Estimates for ideal, clean interfaces

ML-estimated r2SCAN+rVV10 run on lead(111) deposited on magnesium fluoride (101) (rutile type) (remark: this method failed a lab check: a work of adhesion's change between two substrates) finished: work of separation = 0.3 J m-2
ML-estimated r2SCAN+rVV10 run on Cmcm CaTi2O4(010) on Fm-3m Au(100) finished: work of separation = 2.1 J m-2
ML-estimated r2SCAN+rVV10 run on Pm-3m SrMg(111) on P63/mmc Ti3Al(20-21) finished: work of separation = 2.1 J m-2
ML-estimated r2SCAN+rVV10 run on copper disulfide (100) [Pa-3] with a HfIr3(100) [Pm-3m] overlayer finished: work of separation = 3.6 J m-2
ML-estimated r2SCAN+rVV10 run on V3Sn(110) [Pm-3n] with a Co2MnSn(100) [Fm-3m] overlayer finished: work of separation = 5.3 J m-2
ML-estimated r2SCAN+rVV10 run on praseodymium oxysulfide (0001) [P-3m1] with an indium monoselenide (0001) [P-6m2] overlayer finished: work of separation = 0.5 J m-2
ML-estimated r2SCAN+rVV10 run on magnesium fluoride (110) [P4_2/mnm] with a tungsten mononitride (10-12) [P-6m2] overlayer (remark: this method failed a lab check: work of separation) finished: work of separation = 0.9 J m-2
ML-estimated r2SCAN+rVV10 run on strontium cyanamide (11-20) [R-3m] with a PdCoO2(01-12) [R-3m] overlayer (remark: this method failed a lab check: work of separation) finished: work of separation = 1.4 J m-2
ML-estimated r2SCAN+rVV10 run on HoHg(100) [Pm-3m] with a potassium(100) [Im-3m] overlayer finished: work of separation = 1 J m-2
ML-estimated r2SCAN+rVV10 run on vanadium pentoxide (001) [P2_1/m] with a RbSmO2(0001) [R-3m] overlayer finished: work of separation = 1.2 J m-2
ML-estimated r2SCAN+rVV10 run on Im-3m V(111) on Fm-3m Al(111) finished: work of separation = 3.9 J m-2
ML-estimated r2SCAN+rVV10 run on nickel(111) [Fm-3m] with a Zr2Ni(211) [I4/mcm] overlayer finished: work of separation = 4.5 J m-2
ML-estimated r2SCAN+rVV10 run on I4/mcm CuAl2(101) on P6/mmm NbAu2(10-10) finished: work of separation = 3.7 J m-2
ML-estimated r2SCAN+rVV10 run on bismuth niobate (010) [Pnna] with a gallium fluoride (0001) [R-3c] overlayer finished: work of separation = 0.8 J m-2
ML-estimated r2SCAN+rVV10 run on potassium hexachloropalladate(IV) (110) [Fm-3m] with a scandium fluoride (110) [Pm-3m] overlayer finished: work of separation = 0.5 J m-2
ML-estimated r2SCAN+rVV10 run on PtCoO2(0001) [R-3m] with a NiMnSb(100) [F-43m] overlayer finished: work of separation = 5 J m-2
ML-estimated r2SCAN+rVV10 run on CuZn(110) deposited on aluminum fluoride (01−12) (rhombohedral trifluoride type) (remark: this method failed a lab check: a work of adhesion's change between two substrates) finished: work of separation = 0.3 J m-2
ML-estimated r2SCAN+rVV10 run on Pm-3m ZrRh3(100) on Fd-3m LaRu2(100) finished: work of separation = 4.2 J m-2
ML-estimated r2SCAN+rVV10 run on R3m BaTiO3(11-20) on P63/mmc CuScO2(11-22) finished: work of separation = 1.8 J m-2
ML-estimated r2SCAN+rVV10 run on Nb3B2(100) [P4/mbm] with a titanium ditelluride (0001) [P-3m1] overlayer finished: work of separation = 1.8 J m-2
ML-estimated r2SCAN+rVV10 run on HfIr3(100) [Pm-3m] with a PrMg(111) [Pm-3m] overlayer finished: work of separation = 4.2 J m-2
ML-estimated r2SCAN+rVV10 run on PtCoO2(01-12) [R-3m] with a niobium gallium carbide (10-10) [P6_3/mmc] overlayer finished: work of separation = 2.2 J m-2
ML-estimated r2SCAN+rVV10 run on Pm-3m ScAl3(110) on C2/c Cu6Sn5(100) finished: work of separation = 2.3 J m-2
ML-estimated r2SCAN+rVV10 run on Cr5B3(112) [I4/mcm] with a PtIn2(110) [Fm-3m] overlayer finished: work of separation = 3 J m-2